Calculated results with some random noise added

{"compound": "rutile SnO2", "system": "substitutional Al on the Sn site with Zn occupying one Sn site as its nearest neighbour", "method": "approximate HSE06", "binding energy of the -3 complex [eV]": -0.62}
{"compound": "HfO2", "system": "mobile interstitial Ag carrying total charge +1, monoclinic", "method": "approximate r2SCAN", "kinetic barrier to long-range diffusion (in all three dimensions) [eV]": 2.72}